Calculated results with some random noise added

Crystal; Space group; System; Method; Remark; Result
wurtzite GaN; P63mc; nearest-neighbour pair of a vacancy on the Ga sublattice and the Cd_Ga substitutional defect; approximate HSE06; "Cd_Ga–v_Ga(0) can rearrange into a lower defect; the host may rearrange around Cd_Ga–v_Ga(0); Cd_Ga–v_Ga can rearrange into a lower defect"; pair binding energy for a Fermi level at mid-gap 0.14 eV
w-AlN; -; complex of Ti substituting for Al and Zr on the Al site; approximate HSE06; -; binding energy of the pair in charge state -1 0.9 eV
diamond cubic Si; Fd-3m; nearest-neighbour configuration of substitutional N on the Si site and one Sn atom in place of a host Si atom; approximate HSE06; -; defect-pair binding energy for N_Si(0) + Sn_Si(0) → N_Si–Sn_Si(0) 0.27 eV
α-quartz SiO2; -; Ge_Si-Na_i pair; approximate HSE06; "the host may rearrange around Ge_Si–Na_i(-1); the host may rearrange around Na_i(-1)"; binding energy of the -1 complex 2.72 eV
Si2N2O; Cmc21; N on O's site next to a vacancy of O; approximate HSE06; -; fixed-charge binding energy for N_O(-1) + v_O(0) → N_O–v_O(-1) 0.17 eV
α-Al2O3; -; nearest-neighbour configuration of O at an interstitial site and one La atom in place of a host Al atom; approximate HSE06; -; pair binding energy at total charge 0 0.74 eV
wurtzite ZnO; P63mc; nearest-neighbor pair of tin at a zinc site and substitutional nitrogen on the oxygen sublattice; approximate HSE06; -; neutral binding energy 2.78 eV
cubic ZnS; -; Ag on Zn's site next to Cl on S's site; approximate HSE06; -; binding energy for Ag_Zn(0) + Cl_S(+1) → Ag_Zn–Cl_S(+1) 0.15 eV
bixbyite In2O3; -; Mg in place of one In atom paired with a Zn atom occupying an In site; approximate HSE06; -; binding energy (positive if they attract) (between neutral defects) 1.4 eV
beta-Ga2O3; C2/m; complex of a Fe_Ga substitution and a Li_Ga substitution; approximate HSE06; -; energy released by the reaction Fe_Ga(+1) + Li_Ga(+1) → Fe_Ga–Li_Ga(+2) 0.11 eV
rhombohedral LaAlO3; R-3c; N on the O site paired with Si at an Al site; approximate HSE06; -; binding energy of the pair in charge state 0 0.84 eV
tungstenite (WS2); P63/mmc; C_S-Mo_W pair; approximate HSE06; -; binding energy (positive if they attract) (between neutral defects) 0.06 eV
diamond; -; Be on the C site next to an extra, interstitial C atom; approximate HSE06; Be_C–C_i(0) has rearranged away from the named sites; binding energy with pair and constituents neutral 6.28 eV
β-Si3N4; -; one Ge atom in place of a host Si atom as a nearest neighbour of an empty Si lattice site; approximate HSE06; "Ge_Si–v_Si(-4) may not be converged; Ge_Si–v_Si can rearrange into a lower defect; v_Si(-4) may not be converged; v_Si can rearrange into a lower defect"; complex binding energy with E_F at the conduction band's bottom -1.87 eV
InGaZnO4; P2/m; Al_Ga substitutional defect adjacent to an extra O atom between lattice sites, an ordered alloy; approximate HSE06; -; energy gain upon Al_Ga(0) + O_i(-2) → Al_Ga–O_i(-2) 0.4 eV
4H-SiC; -; P on Si's site next to P on Si's site; approximate HSE06; -; binding energy associated with P_Si(+1) + P_Si(+1) + e⁻ → P_Si–P_Si(+1) 0.3 eV